Learned estimates of DFT results for known or invented materials (not simulated directly)

We ran ML-r2SCAN+rVV10 on amorphous Ta46Te27Se27 (remark: a learned potential made the glass) and found that its Young's modulus (Y) is 56 GPa.
We ran ML-r2SCAN on glassy Si-Lu-Zr-O (cation ratio Si:Lu:Zr = 58:22:20) (remark: a learned potential made the glass) and found that its static dielectric constant ε_0 is 8.5.
When an Y-on-Cd antisite (Y(Cd)) in orthorhombic CdY2Se4 (Pnma) is calculated with ML-HSE06 (remark: further charges may be stable), the trap level E_t − E_v (0/+) is 2.45 eV.
When AlSb/Al0.9375Ga0.0625Sb on In0.25Al0.75Sb(001) is calculated with ML-HSE06 with spin–orbit coupling (remark: this method failed a lab check), the CBO (Al0.9375Ga0.0625Sb − AlSb) is -0.03 eV.
We ran ML-HSE06 with spin–orbit coupling on AlSb/In0.3125Al0.5625Ga0.125Sb on GaAs(001) (remark: this method failed a lab check) and found that its VBO (AlSb − In0.3125Al0.5625Ga0.125Sb) is -0.31 eV.
We ran ML-r2SCAN on monoclinic Sc4N3F2 (C2/m) and found that its shear elastic modulus is 92 GPa.
We ran ML-r2SCAN+rVV10 with HSE06 band edges on the cubic BaSnO3 (100)/cubic BaO (100) interface and found that its VBO (BaSnO3 − BaO) is -0.68 eV.
We ran ML-r2SCAN+rVV10 on monoclinic RbInSeS (C2/c) and found that its bulk modulus K is 22.4 GPa.
When a-SiO2/(Ge,C)O_x/a-HfO2 (Ge:C = 75:25 in the interlayer) is calculated with ML-r2SCAN (remark: a learned potential made the glass; this method failed a lab check; the HfO2 is largely crystalline), the ΔV_th is -0.186 V.
We ran ML-r2SCAN+rVV10 with HSE06 band edges on S-site Br (Br(S)) in cubic Ag3NbS4 (P-43m) (at the allowed chemical potentials that minimize its formation energy) (remark: further charges may be stable) and found that its defect formation energy E^f for a mid-gap Fermi level is 1.73 eV.
When glassy Ti-doped Nb2O5 (10 cation % Ti) is calculated with ML-r2SCAN with HSE06's shift (remark: a learned potential made the glass; this method failed a lab check), the estimated Tauc band gap is 4.13 eV.
We ran ML-HSE06 on H-site Ga (Ga(H)) in triclinic CH2N4 (P1) (remark: further charges may be stable) and found that its trap level E_t − E_v (-/0) is 3.91 eV.
When a film of W (110) on Ta-terminated Ta2B (001) is calculated with ML-r2SCAN+rVV10 (remark: this method failed a lab check), the ideal work of separation is 5.77 J/m².
When monoclinic Mg3Co3Br8F4 (Pc) is calculated with ML-r2SCAN+U, the estimated band gap is 2.84 eV.
We ran ML-r2SCAN+rVV10 on glassy Si-Ba-Sr-O (cation ratio Si:Ba:Sr = 49:32:19) (remark: a learned potential made the glass) and found that its ΔE_f is -3.20 eV/atom.
When C-site vanadium in tetragonal Ra4C3O10 (I4/mmm) is calculated with ML-r2SCAN with HSE06 band edges (remark: further charges may be stable), the trap level E_t − E_v (-/0) is 3.72 eV.
When trigonal Ta8Rh21Au3 (P3m1) is calculated with ML-PBEsol with spin–orbit coupling, the resistivity ρ at 300 K is 43.3 micro-ohm cm.
We ran ML-r2SCAN on a neutral Ni-site vacancy (V(Ni)) in orthorhombic nickel trialuminide (NiAl3) (Pnma) (Ni-rich limit) and found that its energy of formation is 2.37 eV.
We ran ML-r2SCAN+rVV10 on cubic Cd8O7Se (F-43m) and found that its bulk modulus K is 97 GPa.
When amorphous B68Si24C8 at 2.234 g/cm³ is calculated with ML-r2SCAN+rVV10 (remark: a learned potential made the glass), the ΔE_f is 0.33 eV/atom.
When Sr2NiIr3Ga4 (F-43m) is calculated with ML-r2SCAN, the estimated band gap is 0.00 eV.
We ran ML-r2SCAN on a neutral Na-site vacancy (V(Na)) in hexagonal NaBC (P6_3/mmc) (Na-rich limit) and found that its energy of formation is 1.13 eV.
We ran ML-r2SCAN on monoclinic Sr2P2S6 (P2_1/c) (T = 300 K) and found that its monoisotopic lattice thermal conductivity is 1.60 W/(m K).
We ran ML-r2SCAN on monoclinic Mg2Ti9Zn9Ga8Cu3 (P2_1/m) and found that its bulk modulus K is 111 GPa.
We ran ML-r2SCAN+rVV10 on a (001)-oriented surface of orthorhombic trichloroethane (C2H3Cl3) (Pnma) and found that its ionisation energy is 7.10 eV.
We ran ML-r2SCAN on rhombohedral Y2MgIrO6 (R-3) and found that its estimated band gap is 0.20 eV.
When the NiSb2/Si (001) interface is calculated with ML-r2SCAN with HSE06 band edges (remark: this method failed a lab check), the n-type SBH is 0.62 eV.
We ran ML-r2SCAN on ScCo4Sn3 (Im-3m) and found that its shear elastic modulus is 73 GPa.
We ran ML-r2SCAN on a (0001)-oriented surface of trigonal Re2PtB3 (P-3m1) and found that its energy of fluorine adsorption with the regularized-restored SCAN (r²SCAN) functional is 0.30 eV.
When Zn-site Li (Li(Zn)) in cubic Cd3ZnSe4 (P-43m) is calculated with ML-r2SCAN+rVV10 with HSE06 band edges (remark: further charges may be stable), the trap level E_t − E_v (-/0) is 0.09 eV.
When LaScO3/YGa0.25Lu0.75O3 on LaInO3(001) is calculated with an ML model of a dielectric-dependent hybrid with spin–orbit coupling (remark: this method failed a lab check), the CBO (YGa0.25Lu0.75O3 − LaScO3) is -0.07 eV.
When the Sc3FeC4/β-Ga2O3 (100) interface is calculated with ML-r2SCAN, the specific interface energy γ_i is -3.56 J/m².